Machine-learning estimates, not calculations

Within estimated r²SCAN+rVV10, a film of palmierite-type Ba3P2O8 (0001) on palmierite-type Sr3V2O8 (0001) is found to have a work of separation of 1.44 J/m².

a film of monoclinic MoO2 (100) on cubic YZn (111) was studied in estimated r²SCAN+rVV10, where its work of separation equals 2.42 J/m².

Im-3m V(111) on R-3m PdCoO2(0001) was studied in estimated r²SCAN+rVV10, where its work of separation equals 5.44 J/m².

Within estimated r²SCAN+rVV10, a film of orthorhombic Ru2Si (010) on orthorhombic YFeO3 (100) (remark: this method failed a lab check: work of separation) is found to have a work of separation of 2.12 J/m².

C2/m NbSb2(001) on Fd-3m Ca2Nb2O7(110) was studied in estimated r²SCAN+rVV10 (remark: this method failed a lab check: work of separation), where its work of separation equals 1.26 J/m².

Within estimated r²SCAN+rVV10, a film of tetragonal MoSi2 (101) on hexagonal PtSn (10-10) is found to have a work of separation of 2.32 J/m².

Within estimated r²SCAN+rVV10, a film of hexagonal La (0001) on cubic YNiBi (100) (remark: this method failed a lab check: work of separation) is found to have a work of separation of 1.94 J/m².

P2/c InTaO4(110) on F-43m CdS(110) was studied in estimated r²SCAN+rVV10, where its work of separation equals 0.52 J/m².

Within estimated r²SCAN+rVV10, Im-3m Cs(110) on Fm-3m ZrO2(110) (remark: this method failed a lab check: work of separation) is found to have a work of separation of 0.53 J/m².

C2 Ni5Ge3(100) on Pnnm Pd2B(110) was studied in estimated r²SCAN+rVV10, where its work of separation equals 3.16 J/m².

Within estimated r²SCAN+rVV10, Fd-3m SrPd2(100) on Pm-3m MgAu(110) is found to have a work of separation of 2.18 J/m².

a film of cubic ScPt (111) on orthorhombic Pd2B (010) was studied in estimated r²SCAN+rVV10, where its work of separation equals 3.16 J/m².